Formula; Method; Remark; Electron barrier [eV]
Fm-3m Pt(100) on P-4m2 Ga2AsP(001) [zincblende (100)]; ML-r²SCAN+rVV10 with HSE06 band edges; this method failed a lab check; 1.16
I41md TaAs(001)/I-42d AgGaTe2(110); ML-r²SCAN+rVV10 with HSE06 band edges; this method failed a lab check; 0.43